# Surrogate-model predictions for real and hypothetical materials (not first-principles results)

ML-r2SCAN+rVV10 run on ScTiInN [P-3m1], (01-11)-oriented surface finished: work function φ = 3.74 eV
ML-r2SCAN meta-GGA run on BiP3S6 [Cm] finished: ε_∞ (r2SCAN) = 8.8
ML-r2SCAN+U+rVV10 run on Co10Ge3O16 [R-3m] finished: hole effective mass m_h* = 6.2 m0
ML-r2SCAN with hybrid band edges run on GaN with an a-Ba0.7Hf0.3O0.95N0.24 overlayer (remark: a learned potential made the glass; this method failed a lab check) finished: electron injection barrier = 0.83 eV